Neural-network predictions for real and hypothetical materials (not calculations)

With ML-HSE06 with spin–orbit coupling, we obtain for the Al0.5Ga0.5Sb/AlP heterojunction grown on GaAs(110) (remark: this method failed a lab check) a VBO (Al0.5Ga0.5Sb − AlP) of 1.8 eV. With ML-HSE06 with spin–orbit coupling, we obtain for the In0.3125Al0.6875As0.5P0.5/Ge heterojunction grown on GaAs(001) (remark: this method failed a lab check) a CBO (Ge − In0.3125Al0.6875As0.5P0.5) of -0.1 eV. With ML-r2SCAN+rVV10, we obtain for dipotassium triselenide (K2Se3) (Cmc2_1) a mh* of 2.2 m0. Calculations on the (112) facet of RaZnO2 (I4/mcm) with ML-DFT-r2SCAN yield a VBM depth below vacuum of 3.8 eV. With ML-r2SCAN+rVV10, we obtain for the (11-20) facet of AgCuAl2O4 (P-6m2) a surface energy per unit area of 1.6 J/m2. With ML-r2SCAN+rVV10 with HSE06 band edges, we obtain for P-3m1 Ag2F(10-10) on P2/c ScTaO4(010) (remark: this method failed a lab check) an electron Schottky barrier of 2.9 eV. Calculations on 2L-BiSiSe3 with ML-r2SCAN+rVV10 (remark: this method failed a lab check) yield a W_sep of 0.26 J/m2. With ML-r2SCAN+rVV10, we obtain for non-crystalline Hf0.55Zr0.45O0.819N0.787 (remark: a learned potential made the glass) a formation energy per atom (E_form) of -2.7 eV/atom. Calculations on the (111) surface of Al49Pd7Ru4 (P4/mmm) with ML-r2SCAN+rVV10 yield an electron work function of 4.3 eV. With ML-r2SCAN+rVV10 with HSE06 band edges, we obtain for OsSb2(010) covered by MoO3(100), coincidence cell 3 a VBO (MoO3 − OsSb2) of -2.2 eV. Calculations on trigonal La2O3(0001)/ZnTiO3(10-14) with ML-r2SCAN+rVV10 (remark: this method failed a lab check) yield an ideal work of separation of 1.5 J/m2. With ML-DFT-r2SCAN, we obtain for the (001) facet of La3VN5 (I4/mcm) an electron work function of 2.3 eV. Calculations on the (110) facet of GeRu2Zr (Fm-3m) with ML-RPBE yield an energy of adsorption of CO (GGA-RPBE) of -2.0 eV. Calculations on Ra3Ir2H12 (P-3m1) with ML-GW (G₀W₀@r2SCAN) yield an estimated bandgap energy of 5.1 eV. Calculations on BaRhAs2 (Cmcm) with ML-r2SCAN+rVV10 yield an estimated bandgap energy of 0.0 eV. With ML-r2SCAN+rVV10, we obtain for VNi3(001)/RuAl2(111) (remark: this method failed a lab check) an ideal work of separation of 4.1 J/m2. With ML-DFT-r2SCAN, we obtain for the (111) facet of CeCoIn2 (P2_12_12) an electron work function of 3.6 eV. Calculations on MnZrO3 (I4/m) with ML-DFT-r2SCAN yield a static k value of 18. With ML-r2SCAN+rVV10, we obtain for monolayer HfSe2 on NbSe2 an unrelaxed work of adhesion of 0.3 J/m2. With ML-DFT-HSE06, we obtain for BaZr(PO4)2 (P-3m1) a high-frequency dielectric constant ε∞ of 2.8. With ML-DFT-r2SCAN, we obtain for a crystalline Mo3WC4/SiO2 stack (remark: a learned potential made the glass) an unrelaxed W_sep of 0.5 J/m2. With ML-DFT-r2SCAN, we obtain for Hf2CSi3 (I-4m2) an estimated bandgap energy of 0.0 eV. Calculations on Ba23Si4TeO32 (P1) with ML-DFT-r2SCAN yield an estimated bandgap energy of 1.8 eV. Calculations on the In0.125Al0.875P/Al0.9375Ga0.0625As heterojunction grown on Ge(110) with ML-HSE06 with spin–orbit coupling (remark: this method failed a lab check) yield a CBO (Al0.9375Ga0.0625As − In0.125Al0.875P) of 0.2 eV.